At the ML-r²SCAN+rVV10 level, amorphous silver-germanium-tellurium-selenium (11 at.% Ag, 49 at.% Ge, 27 at.% Te and 13 at.% Se) (remark: a learned potential made the glass) shows a density (d) of 5.75 g/cm^3.

According to ML-DFT-HSE06, Ca12YSnN7 (P-4m2) has a predicted E$_{gap}$ of 0.00 eV.

According to ML-r²SCAN+rVV10, the (001) facet of magnesium beryllium selenide (MgBeSe$_{2}$) (P$\bar{4}$m2, #115) (from the bulk band edges) has an ionization energy of 6.04 eV.

According to ML-r²SCAN+U, lithium manganese rhodium oxide (Li$_{2}$Mn$_{3}$Rh$_{2}$O$_{10}$) (I4$_{1}$, #80) (T/K = 300) has an isotopically pure lattice thermal conductivity of 21.9 W/mK.

At the ML-r²SCAN+rVV10 level, the Be (0001)–B-terminated YB$_{2}$ (0001) interface (remark: this method failed a lab check) shows a W$_{sep}$ of 4.39 J/m².

According to ML-r²SCAN+rVV10, Cu$_{3}$Bi$_{2}$YO$_{4}$Cl (P4mm, #99) has an E$_{f}$ of -1.48 eV per atom.

At the ML-DFT-r2SCAN level, the (11-1) face of Cs₂TaBr₄F₂ (#12) (from the bulk band edges) shows an ionization energy of 4.55 eV.

At the ML-RPBE level, the (01$\bar{1}$5) facet of strontium tin sulfide (Sr$_{3}$SnS$_{4}$) (R3m, #160) shows a nitrogen adsorption energy calculated with the RPBE functional of 1.77 eV.

According to ML-DFT-r2SCAN, C$_{4}$H$_{10}$CuIN$_{2}$ (C2/m, #12) has an ε$_{∞}$ of 3.08.

At the ML-HSE06 + SOC level, GaAs0.5625Sb0.4375/In0.5Al0.5As on GaAs(001) (remark: this method failed a lab check) shows an E$_{c}$(In$_{0.5}$Al$_{0.5}$As) - E$_{c}$(GaAs$_{0.5625}$Sb$_{0.4375}$) of -0.05 eV.

At the ML-DFT-r2SCAN level, CeZn10Cu14Ge2Pt (Cm) shows a bulk modulus of 126 GPa.

At the ML-DFT-HSE06 level, TaZrLaBaO$_{4}$N$_{2}$ (P2$_{1}$, #4) (remark: without LO-TO splitting) shows a highest Γ-point phonon frequency of 912 1/cm.

At the ML-r²SCAN+rVV10 level, amorphous yttrium-calcium-nitrogen-hydrogen (25 at.% Y, 9 at.% Ca, 19 at.% N and 47 at.% H, density 2.153 g/cm³) (remark: a learned potential made the glass) shows a formation energy per atom of -1.08 eV per atom.

According to ML-DFT-r2SCAN, amorphous iron-silicon-hydrogen (55 at.% Fe, 40 at.% Si and 5 at.% H) (remark: a learned potential made the glass) has a density (d) of 6.15 g/cm^3.

According to ML-DFT-r2SCAN, Ni$_{7}$AsAl$_{4}$ (Cm, #8) has a predicted E$_{gap}$ of 0.00 eV.

According to ML-DFT-r2SCAN, intermetallic Sc$_{4}$IrIn$_{3}$ (P4/mmm, #123) has a resistivity ρ at 300 K of 26.6 μΩ·cm.